Formula	Symmetry	System	Functional	Result
Hg2ZnTeSe2	#36	-	ML-r²SCAN+rVV10	mean lattice thermal conductivity with one isotope of each element at 300 K by the Boltzmann equation in r2SCAN 0.49 W/(m K)
hafnium tin oxide (Hf3SnO8)	#2	temperature: 300	ML-r2SCAN meta-GGA	mean lattice thermal conductivity with one isotope of each element at 300 K by the Boltzmann equation in r2SCAN 6.2 W/(m K)
BaPbCr2O5	Pca21	at 300 K	ML-r²SCAN+U	isotopically pure lattice thermal conductivity 2.04 W/(m K)
LiBe6Al3Cu2Te12	#8	temperature: 300	ML-r2SCAN meta-GGA	mean lattice thermal conductivity with one isotope of each element at 300 K by the Boltzmann equation in r2SCAN 10.0 W/(m K)
K2CaLu2Zn6O9	#164	-	ML-r2SCAN meta-GGA	mean lattice thermal conductivity with one isotope of each element at 300 K by the Boltzmann equation in r2SCAN 6.4 W/(m K)
yttrium iron selenide (YFeSe3)	#160	temperature: 300	ML-r2SCAN meta-GGA	mean lattice thermal conductivity with one isotope of each element at 300 K by the Boltzmann equation in r2SCAN 4.0 W/(m K)
CdCoFe2V2O10	#31	temperature: 300	ML-r2SCAN meta-GGA	mean lattice thermal conductivity with one isotope of each element at 300 K by the Boltzmann equation in r2SCAN 2.49 W/(m K)
bismuth zinc sulfide (Bi2ZnS4)	#12	300 K	ML-r²SCAN+rVV10	isotopically pure lattice thermal conductivity 1.22 W/(m K)